Estimates, from a fitted model

For each compound: ML-estimated mean atomic volume [Å³]; ML-estimated total thermal conductivity [W m⁻¹ K⁻¹]
OsCs2F6, 19.0 1.09
PtV2O7, 12.9 7.6
YbSrSe2F, 23 1.51
CoTi7, 16.5 9.0
WPd2, 14.7 45.2
ZnS2O6F2, 13.3 1.82
Mg2Er2CaSb2As2, 26 1.59
V2Tb10Er, 29 1.48
FeC6SO4F2, 16.1 2.88
HfNF (P2_1/c), 12.2 6.7
Al2Ag7B13H4O28, 9.9 2.14
Bi6Ba4S13, 28 0.68
Ge4Bi2O11, 14.3 2.53
O10H6Cl2CuI4N2, 14.7 1.08
Fe2Sr2Ge4O13, 12.8 3.38
BBr2C5MnO5, 18.2 2.86